formula; symmetry; theory; remark; result
PrAmMn₂O₇; No. 227; ML-r2SCAN, quasi-harmonic to first order; -; mean linear thermal expansion at 300 K by r2SCAN 8.3 10⁻⁶/K
MgTiMoO₆; No. 113; ML-r2SCANh; without LO-TO splitting; highest zone-center phonon frequency 882 cm⁻¹
NbNiRu; No. 62; ML-r2SCAN, quasi-harmonic to first order; -; mean linear thermal expansion at 300 K by r2SCAN 8.0 10⁻⁶/K
orthorhombic BaCu₂S₂ (100) covered by rhombohedral Ti₅Al₂C₃ (0001), fit 2; -; ML-r2SCAN+rVV10; this method failed a lab check; work of separation 3.43 J/m²
Ga₁₆Sb₇PPt₄₀; No. 3; ML-r²SCAN; -; predicted band gap 0.00 eV
MnGe₄Mo₂SeS₉; No. 2; ML-r2SCAN+rVV10; -; predicted band gap 0.66 eV
Cr (110) on ilmenite-type MgTiO₃ (101̄4); -; ML-r2SCAN+rVV10; this method failed a lab check; work of separation 1.81 J/m²
amorphous Na53Si47 oxynitride with 31% N; -; ML-r2SCAN+rVV10; a learned potential made the glass; Young's modulus 69 GPa
Zn (0001) on Mg-terminated cubic perovskite-type KMgF₃ (001); -; ML-r2SCAN+rVV10 with HSE06 band edges; -; electron barrier 4.55 eV
TiSi₂ (021) [Cmcm] contact on tetragonal CuAlS₂ (110); -; ML-r2SCAN+rVV10 with HSE06 band edges; this method failed a lab check; electron barrier 1.44 eV
hexagonal AlN (0001)A covered by rhombohedral PtTe (0001), fit 2; -; ML-r2SCAN+rVV10; this method failed a lab check; work of separation 1.17 J/m²
orthorhombic Sb₂S₃ (100)/tetragonal AgAlS₂ (101) stack; -; ML-r2SCAN+rVV10 with HSE06 band edges; -; valence offset (film less substrate) 0.05 eV
monolayer GeSe contacted by ZrTe₂; -; ML-r2SCAN+rVV10; -; unrelaxed work of separation 0.31 J/m²
NiAl (110) on SrO-terminated cubic perovskite-type SrTiO₃ (001); -; ML-r2SCAN+rVV10; this method failed a lab check; work of separation 1.01 J/m²
amorphous H46Si27S27 at 2.255 g/cm³; -; ML-r²SCAN; a learned potential made the glass; static dielectric constant 7.5
BH₂₁C₁₄S₂N₇; No. 14; ML-r2SCAN+rVV10; -; mean electron effective mass 7.4 electron masses